Learned estimates of DFT results for real and hypothetical materials (not calculations):

ML-r2SCAN gives NiRh2Zn in P4/mmm a real part ε_1 of the complex permittivity for 633 nm light of -12.1. ML-r2SCAN gives Sc6Cr2Ru in P4/nmm a real part ε_1 of the complex permittivity for 633 nm light of 0.9. ML-r2SCAN predicts that AlIr4Si6 in I-42m has a real part ε_1 of the complex permittivity for 633 nm light of 9.4. ML-r2SCAN predicts that Re4RuAl3 in P4/mmm has a real part ε_1 of the complex permittivity for 633 nm light of 5.9. ML-r2SCAN gives Sr5Rh2Zn5 in C2/m a real part ε_1 of the complex permittivity for 633 nm light of -4.9. ML-r2SCAN predicts that RuCu3Zn4 in P4/mmm has a real part ε_1 of the complex permittivity for 633 nm light of -8.8. ML-r2SCAN gives LiSi3Ni2Ir in P1 a real part ε_1 of the complex permittivity for 633 nm light of 8.3. ML-r2SCAN gives Sc2B5 in Pmmn a real part ε_1 of the complex permittivity for 633 nm light of 4.2. ML-r2SCAN predicts that AuZrIr in Pnma has a real part ε_1 of the complex permittivity for 633 nm light of 8.0. ML-r2SCAN gives V3RhGe4 in R3 a real part ε_1 of the complex permittivity for 633 nm light of 7.4. ML-r2SCAN predicts that BaNa3Ca3Mg2 in Pmmm has a real part ε_1 of the complex permittivity for 633 nm light of -9.1. ML-r2SCAN gives Sr2Ca4Se2N3O in C2/m a real part ε_1 of the complex permittivity for 633 nm light of 3.6.